1. Ba1 Cs1 Ta2 Te6 (P3, No. 143): ML-DFT-PBEsol shear modulus 9 GPa
2. Au5 Tl1 (Cmmm, No. 65): ML-DFT-r2SCAN estimated E_gap 0.0 eV
3. BeSe(100) on LiNbO₂(0001): ML-r2SCAN+rVV10 (remark: this method failed a lab check) work of separation (WoS) 1.1 J/m²
4. BeTe (beryllium telluride) (P6₃mc, No. 186), Ni on the Be site (NiBe): ML-r2SCAN with HSE06 band edges (remark: further charges may be stable) (0/-) CTL above the VBM 1.2 eV